{"formula": "amorphous As38Al28Y18La16 oxide", "xc": "ML-HSE", "remark": "a learned potential made the glass", "estimated Eg including tail states [eV]": 5.09}
{"formula": "AgBiS₂", "sg": "P3m1", "xc": "ML-r²SCAN+rVV10", "bulk modulus K [GPa]": 63}
{"formula": "Cu₂Cd₂Zn₂GeSe₇", "sg": "Imm2", "xc": "ML-r²SCAN", "estimated band-gap energy [eV]": 0.05}
{"formula": "GaFeSnO₅", "sg": "Fmm2", "case": "(010) face", "xc": "ML-r²SCAN", "E_vac − E_VBM [eV]": 6.91}